Estimated by a model fitted to DFT

crystal, symmetry, case, method, result
2H-tungsten diselenide, -, Na_i-Ge_W, ML-HSE06, pairing energy (energy cost of separating the pair) for Ge_W^-1 + Na_i^+1 ⇌ (Ge_W–Na_i)^0 0.44 eV
bixbyite indium oxide, #206, F_i-Na_In, ML-predicted HSE06, pairing energy (energy cost of separating the pair) for Fermi energy at mid-gap 0.42 eV
sapphire (alumina), -, Cu_i-Cu_Al, ML-estimated HSE06, pairing energy (energy cost of separating the pair) for Fermi energy at mid-gap 1.62 eV
4H-SiC, P63mc, Te on Si's site next to interstitial Li, surrogate HSE06, pairing energy (energy cost of separating the pair) for neutral defects 0.98 eV